# Output of a DFT surrogate for materials that may not exist

Crystal	Symmetry	Case	Method	Result
monoclinic CoNi<sub>2</sub>BP<sub>2</sub>O<sub>10</sub>	P2<sub>1</sub>/m	T = 300 K	ML-r²SCAN+U	isotope-pure lattice thermal conductivity (LTC) 6 W/m-K
rhombohedral SrOsF<sub>6</sub>	R-3	T = 300 K	ML-r²SCAN+U	isotope-pure lattice thermal conductivity (LTC) 1.1 W/m-K
ThRu4As10P2	C2/m	temperature: 300	ML-r²SCAN	mean κ<sub>lat</sub> at 300 K with no phonon–isotope scattering (r2SCAN phonon BTE) 5 W/m-K
monoclinic SrAs<sub>2</sub>O<sub>4</sub>	P2<sub>1</sub>/c	T = 300 K	ML-r²SCAN	isotope-pure lattice thermal conductivity (LTC) 2.3 W/m-K